The numbers that follow are not calculations or measurements: all are machine-learned estimates of what the specified method would give. Some random noise has been added.

In the case of a complex of the Zr interstitial and one Nb atom in an interstitial position at nearest-neighbour separation in SiGe (F-43m) (remark: all defects neutral), the defect-defect binding energy from ML-predicted HSE06 is about 1.4 eV.
For a system consisting of the Fe interstitial at the interface of Si(110) with an overlayer of Al (remark: an idealized interface), the ML-predicted r2SCAN best-site segregation energy is -2.7 eV.
The ML-predicted r2SCAN value of the relaxed work of separation (cost per unit area of detaching the film, with the impurity on the more favourable face) for the Al(111)/rock salt-type LiF(001) interface with an amount of Mg equivalent to 3/4 ML (remark: not checked against measurements) is 0.26 J/m2.
With exchange and correlation described by ML-predicted r2SCAN, the interfacial segregation energy for an interface between ScGe (CrB type) and SiGe(110) containing interstitial N (remark: an idealized interface) is -2.5 eV.
ML-predicted HSE06 | the O interstitial paired with a single Li atom replacing Ga at nearest-neighbour distance in zinc-blende GaAs | binding energy (drop in energy from two distant neutral defects to one neutral pair) | 0.66 eV
For a system consisting of the nearest-neighbour pair of the Ru_i defect and one Bi atom in place of a host Ge atom in SiGe, ordered as zinc blende (the real alloy is random), the ML-predicted HSE06 pair binding energy (energy of the isolated neutral defects minus that of the neutral pair) is 0.4 eV.
